Estimates for ideal, clean interfaces

La2O2S(0001) deposited on rhombohedral InSe(0001) by ML-estimated r2SCAN+rVV10 → work of separation 0.39 J m-2
CuScO2(11-20) deposited on SiS2(110) by ML-estimated r2SCAN+rVV10 → work of separation 0.46 J m-2
TiIr3(110) deposited on Be(0001) by ML-estimated r2SCAN+rVV10 → work of separation 5.01 J m-2
ScNiSb(110) deposited on Cu3AsS4(010) by ML-estimated r2SCAN+rVV10 → work of separation 1.89 J m-2
Ca(100) deposited on IrO2(110) by ML-estimated r2SCAN+rVV10 → work of separation 3.86 J m-2
Fm-3m Pd(111) on R-3m CuFeO2(01-12) by ML-estimated r2SCAN+rVV10 (remark: this method failed a lab check: work of separation) → work of separation 1.79 J m-2
MoP(10-11) deposited on NiMnSb(111) by ML-estimated r2SCAN+rVV10 → work of separation 3.36 J m-2
VP(10-10) deposited on Sc2S3(001) by ML-estimated r2SCAN+rVV10 (remark: this method failed a lab check: work of separation) → work of separation 0.57 J m-2
interface between K(110) and PbWO4(001) (scheelite structure) by ML-estimated r2SCAN+rVV10 (remark: this method failed a lab check: a work of adhesion's change between two substrates) → work of separation 0.85 J m-2
Be(10-11) deposited on Pd13Te3(100) by ML-estimated r2SCAN+rVV10 → work of separation 3.66 J m-2
NiAs(10-10) deposited on CaZnF4(001) by ML-estimated r2SCAN+rVV10 (remark: this method failed a lab check: work of separation) → work of separation 0.27 J m-2
I4/mmm In(101) on Im-3m Mo(111) by ML-estimated r2SCAN+rVV10 → work of separation 3.06 J m-2
interface between CuZn(110) and AlN(10−10) (wurtzite structure) by ML-estimated r2SCAN+rVV10 (remark: this method failed its lab check) → work of separation 1.87 J m-2
NbPd3(112) deposited on BaAg5(10-10) by ML-estimated r2SCAN+rVV10 → work of separation 2.31 J m-2
NbSe2(0001) deposited on B6As(01-12) by ML-estimated r2SCAN+rVV10 (remark: this method failed a lab check: work of separation) → work of separation 1.26 J m-2
LaMg(100) deposited on HoMg(100) by ML-estimated r2SCAN+rVV10 → work of separation 1.66 J m-2
NaI(100) deposited on MgTe2(100) by ML-estimated r2SCAN+rVV10 → work of separation 0.19 J m-2
SnF3(100) deposited on ZnFe2O4(100) by ML-estimated r2SCAN+rVV10 → work of separation 1.39 J m-2
Ir(100) deposited on V5Si3(110) by ML-estimated r2SCAN+rVV10 → work of separation 6.13 J m-2
Cu3Al(021) deposited on Au(111) by ML-estimated r2SCAN+rVV10 → work of separation 2.82 J m-2
Ta2Si(101) deposited on Ca2ZnN2(110) by ML-estimated r2SCAN+rVV10 (remark: this method failed a lab check: work of separation) → work of separation 2.72 J m-2
Pm-3n Nb3Te(111) on P63/mmc Ru(0001) by ML-estimated r2SCAN+rVV10 → work of separation 4.52 J m-2
I4/mmm HfH2(101) on Fm-3m SrF2(111) by ML-estimated r2SCAN+rVV10 (remark: this method failed a lab check: work of separation) → work of separation 0.46 J m-2
NiB(111) deposited on Sc5Ge3(10-10) by ML-estimated r2SCAN+rVV10 → work of separation 3.17 J m-2